ML estimates (not simulated directly).

Calculations on amorphous Sb58As4Se38 with ML-r2SCAN+rVV10 (remark: a learned potential made the glass) yield a formation energy per atom (E_form) of -0.1 eV per atom.

With ML-r2SCAN+rVV10, we obtain for Al-Mg-O glass (cation ratio Al:Mg = 56:44) (remark: a learned potential made the glass) a formation energy per atom (E_form) of -3.1 eV per atom.

With ML-r2SCAN+rVV10, we obtain for amorphous Ni81Ga13Nb6 oxide (remark: a learned potential made the glass) a formation energy per atom (E_form) of -1.7 eV per atom.

Calculations on amorphous As90Ti10 oxide with ML-r2SCAN+rVV10 (remark: a learned potential made the glass) yield a formation energy per atom (E_form) of -1.6 eV per atom.

Calculations on amorphous Fe57Co26B10P7 with ML-r2SCAN (remark: a learned potential made the glass) yield a formation energy per atom (E_form) of 0.0 eV per atom.

Calculations on amorphous Ge67P18B15 oxynitride with 49% N with ML-r2SCAN+rVV10 (remark: a learned potential made the glass) yield a formation energy per atom (E_form) of -1.2 eV per atom.

With ML-r2SCAN+rVV10, we obtain for W-La-Ta-O glass (cation ratio W:La:Ta = 66:28:6) (remark: a learned potential made the glass) a formation energy per atom (E_form) of -2.7 eV per atom.

With ML-r2SCAN+rVV10, we obtain for amorphous Sn59Si16Ga13Al12 oxide (remark: a learned potential made the glass) a formation energy per atom (E_form) of -2.1 eV per atom.

Calculations on Si-Mg-K-O glass (cation ratio Si:Mg:K = 52:41:7) with ML-r2SCAN+rVV10 (remark: a learned potential made the glass) yield a formation energy per atom (E_form) of -3.0 eV per atom.

Calculations on amorphous Zr56C32O12 at 2.433 g/cm³ with ML-r2SCAN+rVV10 (remark: a learned potential made the glass) yield a formation energy per atom (E_form) of -1.0 eV per atom.

Calculations on tin-phosphorus-selenium-sulfur glass (7 at.% Sn, 18 at.% P, 48 at.% Se and 27 at.% S) with ML-r2SCAN+rVV10 (remark: a learned potential made the glass) yield a formation energy per atom (E_form) of -0.1 eV per atom.

Calculations on Al34.6Hf12.8O2.6N49.9 glass with ML-r2SCAN+rVV10 (remark: a learned potential made the glass) yield a formation energy per atom (E_form) of -1.6 eV per atom.